Rough figures, taken from calculations and perturbed at random

monoclinic HfO2, Y_Hf substitutional defect in the first coordination shell of an extra F atom between lattice sites; approximate HSE06 (remark: Y_Hf–F_i(+1) can rearrange into a lower defect; Y_Hf–F_i(+1) is lower with its parts further apart; the host may rearrange around Y_Hf–F_i(+1); a lower state of Y_Hf–F_i(+1) may be missing; Y_Hf–F_i(0) can rearrange into a lower defect; the host may rearrange around Y_Hf–F_i(0); Y_Hf–F_i can rearrange into a lower defect); transition level above valence band (+1/0) 1 eV
wurtzite GaN, As_N bound to a nearest-neighbour N vacancy in the +1 charge state; approximate r2SCAN; rate-limiting migration barrier (in all three dimensions) 4.61 eV
wurtzite AlN, magnesium in place of one aluminum atom paired with a missing nitrogen atom; approximate HSE06; -1/-2 level relative to the VBM 5.3 eV
monoclinic ZrO2, scandium atom occupying a zirconium site beside a La_Zr substitution; approximate HSE06; binding energy when E_F lies at mid-gap -0.27 eV
alpha-Al2O3 (R-3c), complex of Zr substituting for Al and Zr substituting for Al at nearest-neighbour separation; approximate HSE06; binding energy (positive if they attract) (Zr_Al(0) + Zr_Al(0) → Zr_Al–Zr_Al(0)) 1.66 eV
α-quartz SiO2, C on Si's site next to interstitial K; approximate HSE06; charge-neutral pair binding energy 2.97 eV
Hf0.5Zr0.5O2 in hafnia's polar orthorhombic form, with Hf and Zr in alternate (001) planes, substitutional Y on the Hf site immediately neighbouring one La atom in place of a host Hf atom; approximate HSE06; transition level above valence band (0/-2) 0.78 eV
4H-SiC, 1NN complex of substitutional S on the C site with the Ga_Si substitutional defect; approximate HSE06; binding energy when E_F lies at mid-gap 1.54 eV
β-Si3N4 (P63/m), complex of oxygen at a nitrogen site and oxygen replacing a nitrogen atom; approximate HSE06; binding energy (positive if they attract) (Fermi level at mid-gap) -0.87 eV
wurtzite ZnO (P63mc), substitutional Cl on the O site immediately neighbouring F on the O sublattice; approximate HSE06; binding energy at E_F = mid-gap -0.1 eV